Note: every value here is a machine-learned estimate of the named method's result; none was calculated or measured. Some random noise has been added.

Using ML-r²SCAN, we find that the work of separation after relaxation for a film of In(101) on CoSi2(110) with 1.0e15 C atoms per square centimetre at the interface (remark: not checked against measurements) is 1.0 J m⁻².
For Si on S's site next to interstitial Zn in 2H-WS2 (P63/mmc), the pairing energy (neutral defects, energy cost of separating the pair) expected from ML-HSE is 2.6 eV.
Density functional theory with ML-HSE puts the binding energy (positive if they attract) (between neutral defects) for cobalt at the titanium position next to a chlorine interstitial in tetragonal SrTiO$_{3}$ (I4/mcm) at about 1.3 eV.
In the case of the (Pd_Zr–Ru_Zr) defect complex in baddeleyite (zirconia), the binding energy (positive if they attract) (between neutral defects) from ML-HSE is 0.8 eV.
ML-HSE puts the pair binding energy for neutral defects (isolated defects minus complex) for the As(Ge)-Fe(i) associate in α-Ge at about 0.50 eV.
For a system consisting of Pt3Sn(111) on V-terminated VB2(0001) with 1.1e15 atoms/cm² of Ti where the two meet (remark: this method has passed no lab check, and failed one on pairs that react), the ML-r2SCAN+rVV10 relaxed separation work (lower of the values for leaving the impurity on the film or on the substrate) is 5.22 J m⁻².
If ML-HSE is used for the Cu_Ge-N_Ge associate in diamond-cubic Ge (#227), the resulting binding energy (energy released on pairing) for neutral defects is 1.5 eV.
The entry for Na(110) on SrF2(111) with 1.3e15 S atoms per square centimetre where the two meet (remark: not checked against measurements) records the ML-r²SCAN relaxed separation work (lower of the values for leaving the impurity on the film or on the substrate) as about 0.3 J m⁻².
The ML-HSE number for the binding energy (positive if they attract) (between neutral defects) of a pair made of substitutional O on the N site and a vanadium interstitial in wurtzite GaN (P6₃mc, no. 186) is 0.4 eV.
In ML-r²SCAN, the relaxed work of separation associated with the Pd(111)-on-RuO2(110) interface carrying 7.7e14 atoms/cm² of C (remark: not checked against measurements) is 1.9 J m⁻².
